Compound  Space group  Functional  Static ε_r
LiMgSO4F  C2/c, #15  ML-DFT-r2SCAN  6.9
Ir2CdSe4  Fd-3m, #227  ML-r²SCAN and PBEsol+U  14.6
SnMgNa2Se4  I-4, #82  ML-r²SCAN and r²SCAN+rVV10  7.4
CaTiGeO5  P21/c  ML-DFT-r2SCAN  28.1
bismuth chromite  R-3c, #167  ML-r²SCAN+U and HSE06  67
Ca5Sn2P6  Pbam  ML-r²SCAN and r²SCAN+rVV10  17.4
SnHgK2O4  I-42m, #121  ML-r²SCAN and r²SCAN+rVV10  9.8
lanthanum gallium garnet  Ia-3d, #230  ML-DFT-r2SCAN  13.7
In6PtSi2O9  Fm-3m, #225  ML-DFT-r2SCAN  19.2
Ni10Zn5V10N16O24  C2, #5  ML-r²SCAN+U and HSE06  13.5
Gd2NBr3  P-1, #2  ML-DFT-r2SCAN  11.2
AlAg2BS4  I-4, #82  ML-DFT-r2SCAN  8.4
Cu2MgGeTe2F2  C2  ML-DFT-r2SCAN  24.2
Th2SrNa2N4  R-3m, #166  ML-r²SCAN and r²SCAN+rVV10  24.4
Co4BaO7  P21, #4  ML-DFT-r2SCAN  16.2
Ac4Si3O12  I-43d, #220  ML-r²SCANh  12.3
Sr4Mn3O10  Cmce  ML-r²SCAN+U and HSE06  21.9
ordered Na0.25K0.75NH2  I-4, #82  ML-DFT-r2SCAN  7.6
GaBa2O3  P63mc, #186  ML-DFT-r2SCAN  17.3
VB2F8  C2/m, #12  ML-r²SCAN+U and HSE06  3.62
K3NaSeSCO3  P3, #143  ML-r²SCAN and HSE06  5.76
Sb4Ti5GeO18  P-1  ML-HSEsol  35.6
Cu2LaF9  C2  ML-r²SCAN+U and PBEsol+U  10.3
CrNb3(AsO4)6  R3  ML-r²SCAN+U and HSE06  11.7
Be3Al2Th3O12  Ia-3d  ML-DFT-r2SCAN  15.6
Ge3CrZr2O9  C2/m, #12  ML-r²SCAN+U and HSE06  13.6
Ra9Ba3P4Cl12  P-31m, #162  ML-r²SCAN and r²SCAN+rVV10  9.9
CoSr3N3  P63/m, #176  ML-DFT-r2SCAN  15.3
Sn3CaCl8  R-3m, #166  ML-DFT-r2SCAN  24.7
AlCa3Si2O8  C2/c, #15  ML-DFT-r2SCAN  13.7
ScSi3GeW3O14  P41212, #92  ML-DFT-r2SCAN  11.2
ordered Mg0.5Zn0.5Co2S4  F-43m, #216  ML-r²SCAN and r²SCAN+rVV10  11.7